| crystal | method | remark | interfacial work of separation [J/m2] |
|---|---|---|---|
| cubic HfN (100) covered by orthorhombic MgGeN₂ (010) | ML-r²SCAN+rVV10 | this method failed a lab check | 2.74 |
| orthorhombic Nb₅B₆ (010) covered by orthorhombic LaAsTe (001) | ML-r²SCAN+rVV10 | this method failed a lab check | 2.41 |
| P63/mmc NiSb(0001) on Pnnm NiSb2(010) | ML-r²SCAN+rVV10 | this method failed a lab check | 2.32 |
| Pm-3m ScRh3(100) on P21/c MoO2(010) | ML-r²SCAN+rVV10 | this method failed a lab check | 2.95 |
| orthorhombic CaTiO₃ (010) covered by monoclinic TiS₃ (001) | ML-r²SCAN+rVV10 | this method failed a lab check | 0.48 |
| D022 NbGa₃ (001) covered by tetragonal La₂O₂Te (102) | ML-r²SCAN+rVV10 | this method failed a lab check | 1.06 |
| tetragonal Bi₂OS₂ (001) covered by hexagonal ZrNi₃ (101̄0) | ML-r²SCAN+rVV10 | this method failed a lab check | 2.33 |
| tetragonal BaSrTi₂O₆ (110) [perovskite (100)] covered by cubic YZn (100) | ML-r²SCAN+rVV10 | this method failed a lab check | 3.15 |
| tetragonal NbTe₄ (100) covered by body-centered tetragonal In (110) | ML-r²SCAN+rVV10 | this method failed a lab check | 0.69 |
| I4/mmm Ca4Bi2O(001) on Aea2 Si2CN4(100) | ML-r²SCAN+rVV10 | this method failed a lab check | 0.89 |
| cubic CdSe (110) covered by rhombohedral Cs₂O (101̄4) | ML-r²SCAN+rVV10 | this method failed a lab check | 0.66 |
| cubic TiN (100) covered by fcc Al (110), lattice match 2 | ML-r²SCAN+rVV10 | this method failed a lab check | 1.28 |
| cubic Co₂MnSi (111) covered by monoclinic MnPS₃ (001) | ML-r²SCAN+rVV10 | this method failed a lab check | 1.70 |
| cubic Ge (100) covered by cubic BaF₂ (110) | ML-r²SCAN+rVV10 | this method failed a lab check | 0.51 |
| Fm-3m NdN(100) on R-3m LaAgO2(11-20), fit 2 | ML-r²SCAN+rVV10 | this method failed a lab check | 1.04 |
| cubic InP (100) covered by hexagonal Ti₂GaC (101̄0) | ML-r²SCAN+rVV10 | this method failed a lab check | 1.84 |
| hexagonal Cr₂AlC (0001) covered by orthorhombic LaGaO₃ (100) | ML-r²SCAN+rVV10 | this method failed a lab check | 2.86 |
| P42/n Hf3Ge(100) on P4/nmm NdSF(001) | ML-r²SCAN+rVV10 | this method failed a lab check | 1.89 |
| cubic BeS (110) covered by tetragonal CdZnTe₂ (100) [zincblende (110)] | ML-r²SCAN+rVV10 | this method failed a lab check | 0.16 |
| orthorhombic BeSiN₂ (010) covered by tetragonal GeO₂ (110) | ML-r²SCAN+rVV10 | this method failed a lab check | 1.32 |
| P63/mmc Zr2InN(0001) on P63/mmc InGaO3(11-20) | ML-r²SCAN+rVV10 | this method failed a lab check | 3.85 |
| fcc Cu (110) covered by cubic FeCo (110), lattice match 4 | ML-r²SCAN+rVV10 | this method failed a lab check | 3.64 |
| tetragonal AlGaAs₂ (112) [zincblende (110)] covered by cubic MgAl₂O₄ (100), lattice match 3 | ML-r²SCAN+rVV10 | this method failed a lab check | 1.97 |
| tetragonal Ta₄N₅ (001) covered by trigonal MgBr₂ (0001) | ML-r²SCAN+rVV10 | this method failed a lab check | 0.38 |